Estimated by a model fitted to DFT

Crystal & Space group & System & Method & Result \\
\hline
BeO & P63mc & Ga migration by the interstitial mechanism, wurtzite, charge +1 & surrogate r²SCAN & migration barrier 0.93 eV \\
monoclinic Ga$_2$O$_3$ & - & Li$_\text{Ga}$–K$_\text{Ga}$ complex & ML-HSE06 & binding energy E$_b$ (isolated defects minus complex) for neutral pair from neutral constituents 2.67 eV \\